compound, space group, functional, result
ZnMoWO₇, "Fdd2, #43", ML-r2SCAN and r2SCAN+rVV10, electronic permittivity 4.12
ScInGa2Bi2P6, P-1, ML-hybrid DFT (HSE06), electronic permittivity 12.1
manganese(II) selenide, "Pm-3n, #223", ML-DFT (r2SCAN), electronic permittivity by r2SCAN 5.04
ordered Ba₀.₇₅Sr₀.₂₅Y₂CuO₅, "Pm, #6", ML-hybrid DFT (HSE06), electronic permittivity 4.10
BiMgGa2O6, C2/c, ML-DFT (r2SCAN), electronic permittivity by r2SCAN 4.89
Rb8FeRh7O16, P-1, ML-DFT (r2SCAN), electronic permittivity by r2SCAN 5.31
NaPr₂MnTi₂O₉, "P1, #1", ML-hybrid DFT (HSE06), electronic permittivity 4.88
Ca₆ThO₈, "R-3m, #166", ML-hybrid DFT (HSE06), electronic permittivity 3.37